Compound, Symmetry, Case, Functional, Remark, Result
monoclinic Cd₂Ge₂As₃P, "C2, no. 5", -, ML-HSE06, -, predicted band gap 0.80 eV
"amorphous niobium titanium germanium oxide (Ti/(Nb+Ti+Ge) = 0.31, Ge/(Nb+Ti+Ge) = 0.07)", -, -, ML-r2SCAN with HSE06's shift, a learned potential made the glass; this method failed a lab check, predicted Tauc gap 4.13 eV
(11-20) rhombohedral intermetallic Mn₇IrTi₆ surface, "R-3, no. 148", -, ML-r2SCAN, -, surface energy 2.04 J/m²
amorphous Hf61Ba30Mg9 oxide, -, -, ML-r2SCAN+rVV10, a learned potential made the glass, Young's modulus 88 GPa
NiTe7Se8O32, P1, -, ML-r2SCAN, -, mean linear thermal expansion at 300 K 14.7 ppm/K
(121) triclinic Cs₅W₂TeO₆ surface, "P-1, no. 2", -, ML-r2SCAN, -, surface energy 0.17 J/m²
ZrSc5W3N9, P-3m1, (10-14) surface, ML-RPBE, -, adsorption energy of OH by RPBE -1.68 eV
orthorhombic Hf₃Sc₃Zn₈Sb₇Pd₂, "Pnma, no. 62", -, ML-r2SCAN, -, plasma frequency 1.69 eV